Machine-learning estimates, not calculations

4H-SiC (space group P63mc), As on Si's site next to Mg on C's site by surrogate HSE06 → binding energy Eb ((As_Si–Mg_C)[+] formed from As_Si[+] + Mg_C[0], positive = bound) 1.1 eV
beta-gallium oxide, Ta_Ga-Zn_Ga by ML-estimated HSE06 → binding energy Eb (Fermi level at the host's own trapped hole's level, positive = bound) -0.1 eV
ferroelectric orthorhombic hafnium oxide, As_Hf-Sr_Hf by estimated HSE06 → binding energy Eb ((As_Hf–Sr_Hf)[5-] formed from As_Hf[3-] + Sr_Hf[2-], positive = bound) -0.47 eV
alpha-beryllium oxide, B_Be-S_O by estimated HSE06 → binding energy Eb ((B_Be–S_O)[3-] formed from B_Be[3-] + S_O[0], positive = bound) 1.85 eV
zincite (zinc oxide), Be_Zn-H_i by estimated HSE06 → binding energy Eb (p-type limit, EF = Ev, positive = bound) 0.29 eV
wurtzite GaN (space group P63mc), interstitial Ga next to interstitial K by ML-predicted HSE06 → binding energy Eb ((Ga_i–K_i)[0] formed from Ga_i[+] + K_i[+] + 2 e⁻, positive = bound) 0.28 eV
rutile titanium dioxide, Ga_Ti-Hf_Ti by ML-HSE06 → binding energy Eb ((Ga_Ti–Hf_Ti)[0] formed from Ga_Ti[0] + Hf_Ti[0], positive = bound) 0.01 eV
zinc-blende GaAs (space group F-43m), Ag on Ga's site next to I on As's site by ML-HSE06 → binding energy Eb (n-type limit, EF = Ec, positive = bound) 1.41 eV